Surrogate-model predictions

tetragonal CaMoO4(001)/tetragonal ZnP2(001) interface by ML-r²SCAN+rVV10 → W_sep 0.7 J/m2
WC-type ZrTe(10-10)/monoclinic CoGe(100) interface by ML-r²SCAN+rVV10 → W_sep 1 J/m2
P63/mmc Co(10-10) on Pm-3m ScPt3(100) by ML-r²SCAN+rVV10 → W_sep 3.8 J/m2
orthorhombic Cu2SnTe3(010)/orthorhombic Y3Ge5(010) interface by ML-r²SCAN+rVV10 → W_sep 1.1 J/m2
413 MAX phase AlTi4N3(0001)/cubic NbRuSb(100) interface by ML-r²SCAN+rVV10 (remark: this method failed a lab check: work of separation) → W_sep 3.4 J/m2
Fm-3m Al(111) on I41/amd ScPO4(110) by ML-r²SCAN+rVV10 (remark: this method failed a lab check: work of separation) → W_sep 0.7 J/m2
cubic HfW2(100)/cubic ZrB12(100) interface by ML-r²SCAN+rVV10 → W_sep 6.3 J/m2
orthorhombic NiFe2O4(100) [spinel (110)]/cubic BeS(110) interface by ML-r²SCAN+rVV10 → W_sep 1.5 J/m2
orthorhombic MoP2(111)/TaN(10-11) [P-6m2] interface by ML-r²SCAN+rVV10 → W_sep 4 J/m2
hexagonal BaAgP(10-10)/orthorhombic BaGeO3(001) interface by ML-r²SCAN+rVV10 → W_sep 0.6 J/m2
tetragonal WSi2(001)/tetragonal CoPt(100) interface by ML-r²SCAN+rVV10 → W_sep 4.6 J/m2
fcc Cu(100)/cubic ScB12(111) interface by ML-r²SCAN+rVV10 → W_sep 4.2 J/m2
hexagonal MoC(11-20)/tetragonal V3B2(100) interface by ML-r²SCAN+rVV10 → W_sep 5.1 J/m2
orthorhombic PdSi(011)/tetragonal TiSb2(101) interface by ML-r²SCAN+rVV10 → W_sep 1.7 J/m2
tetragonal TaO2(110)/rhombohedral CaCN2(01-12) interface by ML-r²SCAN+rVV10 (remark: this method failed a lab check: work of separation) → W_sep 1.2 J/m2
P42/nmc ZrO2(101) on P63/mmc LiO(0001) by ML-r²SCAN+rVV10 → W_sep 0.7 J/m2
tetragonal Cr5B3(101)/L12 ScRh3(110) interface by ML-r²SCAN+rVV10 → W_sep 5.4 J/m2
Pm-3m YbPd(110) on Im-3m Ta(110) by ML-r²SCAN+rVV10 → W_sep 3.4 J/m2
tetragonal NbPd3(101)/tetragonal Pt3Ge(101) interface by ML-r²SCAN+rVV10 → W_sep 4.7 J/m2
Fd-3m LiZn(111) on Fm-3m TaN(100) by ML-r²SCAN+rVV10 → W_sep 1.5 J/m2
rock-salt LaBi(100)/rhombohedral RbTmS2(0001) interface by ML-r²SCAN+rVV10 (remark: this method failed a lab check: work of separation) → W_sep 0.2 J/m2
Al(001) bonded to zinc blende-type BN(110) by ML-r²SCAN+rVV10 (remark: this method failed its lab check) → W_sep 1.2 J/m2
hexagonal Cr2AlC(0001)/wurtzite-derived Mg2PN3(100) interface by ML-r²SCAN+rVV10 (remark: this method failed a lab check: work of separation) → W_sep 1.6 J/m2
cubic HfO2(111)/orthorhombic SrCaGe(001) interface by ML-r²SCAN+rVV10 → W_sep 1 J/m2